| crystal | space group | theory | predicted band gap [eV] |
|---|---|---|---|
| KBaAs | P-62m | ML-hybrid DFT (HSE06) | 1.24 |